Output of a DFT surrogate

* Mn(AsO4)2 in C2/m, (201) surface, from the bulk band edges: ML-r2SCAN+rVV10 ionization energy 9.24 eV
* AgCuS3Zr(021) surface in Cmcm, No. 63, from the bulk band edges: ML-DFT (r2SCAN) ionization energy 5.46 eV
* BaGaLiN2(100) surface in P21/c, No. 14, from the bulk band edges: ML-hybrid DFT (HSE06) ionization energy 2.53 eV
* Ca3P4Si(012) surface in P2/c, No. 13, from the bulk band edges: ML-r2SCAN+rVV10 ionization energy 4.29 eV
* dipotassium disulfide(001) surface in Fddd, No. 70, from the bulk band edges: ML-hybrid DFT (HSE06) ionization energy 3.66 eV
* B6Ba2MnO12(14-50) surface in R-3, No. 148, from the bulk band edges: ML-r2SCAN+U ionization energy 5.11 eV
* H2O10P3V(100) surface in P21/c, No. 14, from the bulk band edges: ML-hybrid DFT (HSE06) ionization energy 8.24 eV
* As2GeO7(11-23) surface in R-3c, No. 167, from the bulk band edges: ML-DFT (r2SCAN) ionization energy 9.46 eV
* Al16HgO32Sn7(111) surface in Pm, No. 6, from the bulk band edges: ML-DFT (r2SCAN) ionization energy 5.99 eV
* O16Sr2Zr7(01-12) surface in R-3, No. 148, from the bulk band edges: ML-hybrid DFT (HSE06) ionization energy 7.41 eV
* Ge2La2S5(20-1) surface in C2, No. 5, from the bulk band edges: ML-r2SCAN+rVV10 ionization energy 5.10 eV
* RbLuCdTe3 in Cmcm, (021) surface, from the bulk band edges: ML-r2SCAN+rVV10 ionization energy 4.61 eV
* bismuth ferrite(100) surface in Pnma, No. 62, from the bulk band edges: ML-hybrid DFT (HSE06) ionization energy 6.48 eV
* As2O8Ra3(10-11) surface in R-3m, No. 166, from the bulk band edges: ML-hybrid DFT (HSE06) ionization energy 5.76 eV
* CaReO4Br·2H2O(110) surface in Cmcm, No. 63, from the bulk band edges: ML-DFT (r2SCAN) ionization energy 7.07 eV
* C3H8Cl5S2AgO2Te(101) surface in P-1, No. 2, from the bulk band edges: ML-hybrid DFT (HSE06) ionization energy 6.69 eV